Estimates, from a fitted model

# ML-estimated volume per atom [Å³/atom]; ML-estimated bulk modulus [GPa]
SrAgAsO4 | 14.62 76
P2_1/c BaGeLi12O6F6 | 10.23 65
Ca6Sc7O16 | 12.87 132
BeCuSb | 15.91 84
Rb2AsF5 | 18.65 17.3
Na4Co2H2O5F8 | 11.92 32.8
barium hexafluoropalladate | 14.28 46.2
K1.94Ti0.06In2P3 | 27.8 31.9
EuZrP | 23.3 67
PbZn0.283Nb0.55Ta0.017Ti0.15O3 | 13.42 99
KH3Se2S6 | 21.0 11.8
CePrC4 | 15.95 82
Pr2TaFe2Ir2O14 | 12.23 165
Ti2Si6Ni21 | 11.20 204
C4H2O4Pd | 12.28 15.3
C7H5S2FN2O3 | 11.45 13.7
K5CrSO2 | 25.5 26.4
RbNb0.09Ta2.91CuCl9 | 23.7 27.1
LiBi0.01Hg0.99PO4 | 12.09 78
Zn5B3Se9F | 21.6 43.4
P212121 KH5CdC3O2Se | 13.42 15.0
Na4Y3AgMo6O25 | 13.55 77
LiScK2Br6 | 30.0 17.6
NaBH6C4N2F4 | 10.39 13.9